# Machine-learning estimates

According to ML-DFT (r2SCAN), the (01-15) surface of HgIn2Se2 (space group R-3m) has a γ_surf of 0.2 J/m^2.